Neural-network predictions for known or invented materials:

(20-23) S1 Sc9 Te4 surface (space group P63/mmc) by ML-r²SCAN -> surface energy σ 0.94 J/m²
gold, germanium dissolved at low concentration by ML-r²SCAN -> solution energy referenced to the solute's elemental chemical potential 0.65 eV
WN/CdZnTe2(110) by ML-r2SCAN with HSE06 band edges (remark: this method failed a lab check) -> n-type barrier height 0.46 eV
CdP2 (space group I4122), Cd on P's site by ML-r2SCAN with HSE06 band edges (remark: further charges may be stable) -> transition level ε(+/0) measured from the VBM 1.17 eV